Surrogate-model predictions

Within ML-estimated HSE06, the nearest-neighbour configuration of a single N interstitial and the Se_O substitutional defect in monoclinic HfO2 is found to have an energy released by the reaction Se_O(0) + N_i(-1) → Se_O–N_i(-1) of 0.28 eV.